Estimated by a model fitted to DFT

| Formula | System | Theory | Remark | Donor ionization energy (+/0) [eV] |
|---|---|---|---|---|
| gallium nitride (GaN) | N_i-Li_i pair | ML-predicted hybrid DFT (HSE06) | shallow levels aren't counted | 1.48 |